ML estimates for materials that may not exist (not first-principles results)

Calculations on LaHfCuNi$_9$ [P4/mmm] with ML-r2SCAN meta-GGA yield a shear elastic modulus of 66 GPa.